# ML estimates for materials that may not exist

I4/mmm TaNi2(110) on F-43m BP(110) / ML-r2SCAN+rVV10 with HSE06 band edges (remark: this method failed a lab check) / E_c − E_F at the interface 1.26 eV
P63/mmc AuSn(0001) on P-3m1 SnS2(0001) / ML-r2SCAN+rVV10 with HSE06 band edges (remark: this method failed a lab check) / E_c − E_F at the interface 0.32 eV
nickel monosilicide (001) on top of Cu2HgGeS4(110) / ML-r2SCAN+rVV10 with HSE06 band edges (remark: this method failed a lab check) / E_c − E_F at the interface 0.31 eV
Ti2Se(100) on top of silver thioarsenate (110) / ML-r2SCAN+rVV10 with HSE06 band edges (remark: this method failed a lab check) / E_c − E_F at the interface 0.61 eV
hafnium pentatelluride (010) on top of rubidium tetrafluoroaluminate (001) / ML-r2SCAN+rVV10 with HSE06 band edges (remark: this method failed a lab check) / E_c − E_F at the interface 5.46 eV
terbium arsenide (100) on top of CaMg2Sb2(0001) / ML-r2SCAN+rVV10 with HSE06 band edges (remark: this method failed a lab check; 4f levels left out) / E_c − E_F at the interface 1.11 eV
Pm-3m ZrIr3(110) on P63/mmc InGaO3(10-12) / ML-r2SCAN+rVV10 with HSE06 band edges (remark: this method failed a lab check) / E_c − E_F at the interface 0.07 eV
tantalum diboride (10-11) on top of BaAu2P4(001) / ML-r2SCAN+rVV10 with HSE06 band edges (remark: this method failed a lab check) / E_c − E_F at the interface 0.42 eV
copper(100) on top of MgMoN2(0001) / ML-r2SCAN+rVV10 with HSE06 band edges (remark: this method failed a lab check) / E_c − E_F at the interface 1.59 eV
Pm-3m TiIr3(100) on P42/mnm Bi2MgO6(100) / ML-r2SCAN+rVV10 with HSE06 band edges (remark: this method failed a lab check) / E_c − E_F at the interface -1.01 eV
Fm-3m TiN(100) on I4mm Pb2ZrTiO6(110) [perovskite (100)] / ML-r2SCAN+rVV10 with HSE06 band edges (remark: this method failed a lab check) / E_c − E_F at the interface 0.33 eV
YNi2(111) on top of dysprosium oxide (110) / ML-r2SCAN+rVV10 with HSE06 band edges (remark: this method failed a lab check; 4f levels left out) / E_c − E_F at the interface 1.04 eV
Imm2 Cu2GeTe3(101) on I4/mmm Ba2HfS4(001), fit 2 / ML-r2SCAN+rVV10 with HSE06 band edges (remark: this method failed a lab check) / E_c − E_F at the interface -0.03 eV
titanium nitride (100) on top of hafnium silicate (110) / ML-r2SCAN+rVV10 with HSE06 band edges (remark: this method failed a lab check) / E_c − E_F at the interface 1.65 eV
Nb2Se3(10-1) on top of orthorhombic barium titanate (010) / ML-r2SCAN+rVV10 with HSE06 band edges (remark: this method failed a lab check) / E_c − E_F at the interface 0.44 eV
SmRh(100) on top of In6WO12(0001) / ML-r2SCAN+rVV10 with HSE06 band edges (remark: this method failed a lab check; 4f levels left out) / E_c − E_F at the interface -0.10 eV